% Br3C8N11: ML-estimated bulk modulus B = 15.1 GPa
IIRC the ML-estimated bulk modulus B of Al5Ge3 is around 94 GPa.